{"compound": "Fe6 Ir9 Mg1 P4", "space_group": "P2₁", "method": "ML-r2SCAN", "G-modulus [GPa]": 82}